# Values estimated by a neural network for real and hypothetical materials

[ML-r2SCAN] Mn (No. 213), dilute Zn impurity: enthalpy of dissolution of the solute from its elemental form = -0.16 eV
[ML-HSE06] CaFe₄O₆ (No. 11): high-frequency dielectric constant = 5.70
[ML-r2SCAN] TiGe₂/InGaAs₂(110): specific interface energy γi = 0.95 J/m2
[ML-r2SCAN+U] Mn₃Nb₆O₁₁ (No. 164), 300 K: lattice thermal conductivity without isotope scattering = 13.1 W/(m·K)
[ML-r2SCAN+rVV10] C₉H₁₇CoN₆ (No. 3): effective mass (holes) = 8.8 m₀
[ML-HSE06] As₂Ca₂NaSSiSr (No. 2): estimated VBM–CBM gap = 1.24 eV
[ML-r2SCAN] BiGdO₃ (No. 62), Gd–Bi antisite pair, charge: 0: antisite pair formation energy (nearby sites) = 0.65 eV
[ML-r2SCAN] K₂NpO₆Zn (No. 225): effective mass (holes) = 4.0 m₀
[ML-r2SCAN+rVV10] Ge₂LiP₃ (No. 9): modulus of elasticity in shear = 36.3 GPa
[ML-r2SCAN+rVV10] CsRb2As (Fm-3m), (100) surface: E_vac − E_VBM = 1.49 eV
[ML-r2SCAN+U] MoNiO₄ (No. 13), 300 K: lattice thermal conductivity without isotope scattering = 8.3 W/(m·K)
[ML-r2SCAN+rVV10] glassy Te₃₉As₃₄S₂₁Se₆ (remark: a learned potential made the glass): mass density (ρ) = 4.70 g/cm3